Approximate values: calculated results with some random noise added.

We consider a-HfO2 with a crystalline PtZn metal gate, with 4.5 interfacial O atoms per nm² (remark: a learned potential made the glass; doubtful), for which the approximate r2SCAN with HSE06 band edges hole barrier is 2.55 eV.
In this work, the hole barrier for the SrSi/ZnO(0001) interface (remark: this method failed its lab check) at the approximate r2SCAN with HSE06 band edges level is 3.75 eV.
Checked the approximate r2SCAN with HSE06 band edges hole barrier for Hf3Rh5 on GaAs(001) (remark: this method failed its lab check) and got 0.79 eV.
We consider a-ZrO2 on AlGaAs2 (remark: a learned potential made the glass; this method failed its lab check), for which the approximate r2SCAN with hybrid band edges hole barrier is about 3.4 eV.
